Learned estimates of DFT results for known or invented materials (not calculations)

1. amorphous Si26Ga74: ML-r²SCAN+D3 (remark: a learned potential made the glass) energy of formation (E_form) -0.54 eV/atom
2. amorphous Si82Mg11Sc7 oxynitride with 14% N: ML-r2SCAN (remark: a learned potential made the glass) energy of formation (E_form) -2.65 eV/atom
3. amorphous S oxynitride with 17% N: ML-r2SCAN (remark: a learned potential made the glass) energy of formation (E_form) -1.71 eV/atom
4. a-Se44Ge28Te28: ML-r²SCAN+D3 (remark: a learned potential made the glass) energy of formation (E_form) -0.08 eV/atom
5. a-Si0.58Sr0.29La0.13O1.52N0.08: ML-r2SCAN (remark: a learned potential made the glass) energy of formation (E_form) -3.07 eV/atom
6. amorphous Si76Ti24 oxide: ML-r2SCAN (remark: a learned potential made the glass) energy of formation (E_form) -2.94 eV/atom
7. a-Y0.48Si0.42Mg0.1O0.92N0.49: ML-r2SCAN (remark: a learned potential made the glass) energy of formation (E_form) -2.67 eV/atom
8. a-Se42As30Te17Sb11: ML-r²SCAN+D3 (remark: a learned potential made the glass) energy of formation (E_form) -0.02 eV/atom